Estimated by a model fitted to DFT

Formula & Theory & Remark & Result \\
\hline
hexagonal TaS2(0001)/palmierite-type Ba3V2O8(0001) interface & estimated r2SCAN+rVV10 & this method failed a lab check: work of separation & separation work 0.39 J/m^2 \\
I4/m Ti5Te4(100) on P21/m ZrS3(001) & estimated r2SCAN+rVV10 & this method failed a lab check: work of separation & separation work 0.36 J/m^2 \\
orthorhombic Y3GaO6(110)/trigonal SrMg2N2(10-11) interface & estimated r2SCAN+rVV10 & - & separation work 1.25 J/m^2 \\
orthorhombic CaSO4(010)/marcasite-type OsSb2(101) interface & estimated r2SCAN+rVV10 & - & separation work 0.36 J/m^2 \\
cubic Fe(110)/orthorhombic Mo2C(101) interface & estimated r2SCAN+rVV10 & - & separation work 4.27 J/m^2 \\
Pm-3m ZrRh3(100) on Fm-3m KCl(100) & estimated r2SCAN+rVV10 & this method failed a lab check: work of separation & separation work 0.54 J/m^2 \\
Pm-3n Nb3Au(100) on Fm-3m PaAs(100) & estimated r2SCAN+rVV10 & - & separation work 2.75 J/m^2 \\
P4/mmm BaNb4O6(100) on R-3m PtCoO2(01-12) & estimated r2SCAN+rVV10 & - & separation work 3.09 J/m^2 \\
cubic LuRh2(111)/D0a Cu3Al(100) interface & estimated r2SCAN+rVV10 & - & separation work 3.92 J/m^2 \\
Pm-3m HfIr3(111) on Pm-3m SmRh(111) & estimated r2SCAN+rVV10 & - & separation work 3.99 J/m^2 \\
orthorhombic Pd3B(001)/cubic LuS(100) interface & estimated r2SCAN+rVV10 & - & separation work 2.43 J/m^2 \\
tetragonal Co2B(101)/hexagonal Cr2AlC(0001) interface & estimated r2SCAN+rVV10 & - & separation work 5.49 J/m^2 \\
P63/mmc Nb4AlC3(0001) on Cmcm TaB(001) & estimated r2SCAN+rVV10 & - & separation work 4.65 J/m^2 \\
cubic LaRh2(110)/AlB2-type YbSi2(10-11) interface & estimated r2SCAN+rVV10 & - & separation work 3.09 J/m^2 \\
cubic SrMg(110)/3C-Ag(111) interface & estimated r2SCAN+rVV10 & - & separation work 1.75 J/m^2 \\
YTaO4(010)/Pd(111) interface & estimated r2SCAN+rVV10 & this method failed a lab check: a work of adhesion's change between two substrates & ideal work of separation (W_sep) 0.82 J/m^2 \\
trigonal BaMg2As2(0001)/orthorhombic K2Se3(110) interface & estimated r2SCAN+rVV10 & - & separation work 0.44 J/m^2 \\
anti-ThCr2Si2-type Gd2BiO2(101)/rhombohedral Ga2O3(01-12) interface & estimated r2SCAN+rVV10 & this method failed a lab check: work of separation & separation work 1.81 J/m^2 \\
tetragonal Hf2Ge(112)/cubic TbHg(110) interface & estimated r2SCAN+rVV10 & - & separation work 2.75 J/m^2 \\
cubic Mo3Ga(100)/trigonal HfTe2(0001) interface & estimated r2SCAN+rVV10 & - & separation work 1.66 J/m^2 \\
tetragonal Hf2Si(211)/hexagonal Ru(10-10) interface & estimated r2SCAN+rVV10 & - & separation work 5.43 J/m^2 \\
CsCl-type YAg(111)/B2 TmTl(111) interface & estimated r2SCAN+rVV10 & - & separation work 2.65 J/m^2 \\
cubic LaNi2(110)/hexagonal TaB2(0001) interface & estimated r2SCAN+rVV10 & - & separation work 4.29 J/m^2 \\
hexagonal Sc5Si3(0001)/CdI2-type PdTe2(0001) interface & estimated r2SCAN+rVV10 & - & separation work 2.37 J/m^2 \\
cubic TaN(100)/anti-ThCr2Si2-type La2BiO2(103) interface & estimated r2SCAN+rVV10 & - & separation work 1.51 J/m^2 \\
rhombohedral Ni3S2(10-11)/tetragonal SnF4(001) interface & estimated r2SCAN+rVV10 & this method failed a lab check: work of separation & separation work 0.66 J/m^2 \\
cubic Co2MnGa(110)/bct In(101) interface & estimated r2SCAN+rVV10 & - & separation work 2.2 J/m^2 \\
hexagonal Nb3Te4(10-10)/cubic TmMg(100) interface & estimated r2SCAN+rVV10 & - & separation work 2.19 J/m^2 \\
cubic YSe(100)/orthorhombic V2B3(111) interface & estimated r2SCAN+rVV10 & - & separation work 2.12 J/m^2 \\
cubic Co2MnSi(110)/orthorhombic CaSnO3(100) interface & estimated r2SCAN+rVV10 & this method failed a lab check: work of separation & separation work 1.95 J/m^2 \\
Cmcm VB(010) on Fdd2 Ba3P4(010) & estimated r2SCAN+rVV10 & this method failed a lab check: work of separation & separation work 2.56 J/m^2 \\
R3m MoS2(0001) on P-43m Cu3TaS4(110) & estimated r2SCAN+rVV10 & - & separation work 0.39 J/m^2 \\